A fitted model's guesses (not first-principles results)

ML-DFT-r2SCAN predicts that HfN (Fm-3m) has a plasma frequency of 9.37 eV.

ML-DFT-r2SCAN gives melt-quenched amorphous BaHfZrOxNy (Ba:Hf:Zr = 41:34:25, O:N = 53:47) (remark: a learned potential made the glass) a static dielectric constant of 18.4.

ML-DFT-r2SCAN gives Au2NiPS4 (P1) (300 K) an isotopically pure lattice thermal conductivity of 1.12 W/(m K).

ML-DFT-HSE06 gives Ag replacing Mg (Ag_Mg) in Mg4OTe3 (Pmm2) (remark: further charges may be stable) a transition level above valence band (+1/0) of 0.13 eV.

ML-DFT-r2SCAN gives Ca3Mg4Si4 (Immm) an estimated band gap of 0.00 eV.

ML-DFT-r2SCAN gives Ni and Al on each other's sites in AlNi2 (I4/mmm) (charge: 0) an energy to exchange two nearby atoms of 1.37 eV.

ML-DFT-r2SCAN gives the CuV3 (110) surface (Fm-3m) an adsorption energy of S by r2SCAN of -3.45 eV.

ML-DFT-HSE06 gives Al3BLi10N12Tc2 (R3m) an estimated band gap of 2.34 eV.

ML-r2SCAN+rVV10 gives AgAlSTe (Cc) (remark: without LO-TO splitting) a highest zone-center phonon frequency of 421 cm-1.

ML-DFT-r2SCAN gives Rh6GeAs (P4/mmm) a plasma frequency of 4.17 eV.

ML-DFT-HSE06 gives rock salt LuN an electronic permittivity of 8.6.

ML-r2SCAN, quasi-harmonic to first order predicts that CrMnN2 (P6_3/mmc) has a mean linear thermal expansion at 300 K by r2SCAN of 8.0 10⁻⁶/K.

ML-r2SCAN+rVV10 gives orthorhombic Co2Si(001) on top of cubic Ho2O3(100) (remark: this method failed a lab check) a work of separation of 1.63 J/m².

an ML model of a dielectric-dependent hybrid + SOC predicts that the junction between SrHfO3 and KTaO3 grown on La0.5Y0.5Ga0.5Sc0.5O3(001) (remark: this method failed a lab check) has a hole barrier from the first layer into the second of -0.09 eV.

ML-r2SCAN+rVV10 gives Bi2Te3 monolayer contacted by Ir(111) a unrelaxed work of separation of 1.63 J/m².

ML-DFT-r2SCAN gives Ag2GaSe3 (Cc) a plasma frequency of 2.12 eV.

ML-DFT-HSE06 gives CFO3Rb3 (R-3c) an estimated band gap of 5.39 eV.

ML-DFT-r2SCAN predicts that Al3FeTi (Pm-3m) has a plasma frequency of 2.26 eV.

ML-DFT-HSE06 gives melt-quenched amorphous Ge0.04As0.29Sb0.1Te0.5Se0.07 (remark: a learned potential made the glass) an estimated gap without tail states of 1.38 eV.

ML-DFT-r2SCAN gives ReRhTi2 (Fm-3m) a formation energy of -0.76 eV/atom.

ML-r2SCANh gives BaO6PaSb (P2/m) (remark: without LO-TO splitting) a highest zone-center phonon frequency of 752 cm-1.

ML-r2SCAN+rVV10 gives Al3S6Y (R-3) a bulk modulus of 85 GPa.

ML-DFT-r2SCAN gives Hf5O13Sc2 (R3) a static dielectric constant of 27.6.

ML-DFT-r2SCAN gives amorphous La54Sb46 oxynitride with 37% N (remark: a learned potential made the glass) a formation energy of -2.01 eV/atom.

ML-DFT-r2SCAN predicts that C28H26Si2 (P-1) has an electronic permittivity by r2SCAN of 3.07.

ML-DFT-r2SCAN gives AlBiK (Pbcm) an estimated band gap of 0.00 eV.

ML-DFT-r2SCAN predicts that the (0001) surface of alpha-BBO (B2BaO4) (from the bulk band edges) has an ionization energy of 5.69 eV.

ML-r2SCAN+rVV10 predicts that melt-quenched amorphous Si0.03B0.44P0.43N0.1 (ρ = 2.797 g/cm³) (remark: a learned potential made the glass) has a formation energy of -0.04 eV/atom.

ML-r2SCAN with hybrid band edges predicts that amorphous Sr1O0.86N0.1 on SiGe (remark: a learned potential made the glass; this method failed a lab check) has an electron barrier of 0.68 eV.

ML-DFT-r2SCAN predicts that P3Sc2Y2 (P-1) has a bulk modulus of 84 GPa.

ML-DFT-r2SCAN predicts that melt-quenched amorphous In0.04As0.38Se0.18S0.4 (remark: a learned potential made the glass) has a static dielectric constant of 11.0.

ML-DFT-r2SCAN gives an isolated Ta impurity in body-centered cubic Zn a heat of solution from its element of 0.90 eV.